Output of a DFT surrogate for materials that may not exist:

| Formula | Symmetry | Theory | Imaginary dielectric function ε_2 (interband only) at 1 eV |
|---|---|---|---|
| Sb2PtZn | #38 | ML-r²SCAN | 31.4 |
| Ca2La25Ni3Ag4Pt6 | #107 | ML-r²SCAN | 39.4 |
| Ba5Sr4In4 | I4/m | ML-r²SCAN | 20.9 |
| TiWRuSi | P-42m | ML-r²SCAN | 22.7 |
| Ba2In7Si | #12 | ML-r²SCAN | 32.0 |
| Mn3Al7 | #12 | ML-r²SCAN | 43.1 |
| Ti5Ge2Pt2 | Cmce | ML-r²SCAN | 40.9 |
| Fe9Sn | #87 | ML-r²SCAN | 31.3 |
| Sr3Ir | #62 | ML-r²SCAN | 23.1 |
| ordered La2MgAl1.5Ga5.5 | #12 | ML-r²SCAN | 49.6 |
| YRu2Ge2 | #139 | ML-r²SCAN | 17.1 |
| Sc6ZnCoNi2Sn6Ru4 | P-62m | ML-r²SCAN | 28.4 |
| CrV2Te4 | #12 | ML-r²SCAN | 13.0 |
| LaY2Zr | R3m | ML-r²SCAN | 43.7 |
| Mn3Ni7Au2 | #139 | ML-r²SCAN | 29.0 |
| Zr6MnTe2 | #189 | ML-r²SCAN | 39.5 |
| Hf3Pt2Ag7 | #166 | ML-r²SCAN | 40.1 |
| CrPd2 | Pnma | ML-r²SCAN | 44.0 |
| Zr6SiSb | #200 | ML-r²SCAN | 38.4 |
| Sc6As3TeSe2 | #12 | ML-r²SCAN | 4.34 |
| InBi2Ge3 | #139 | ML-r²SCAN+rVV10 | 67 |
| NbVZn8Tc5Ru5 | #127 | ML-r²SCAN | 38.0 |
| CsPd2Sb | Pm-3n | ML-r²SCAN | 7.8 |
| NaBi3S4 | #221 | ML-r²SCAN | 4.14 |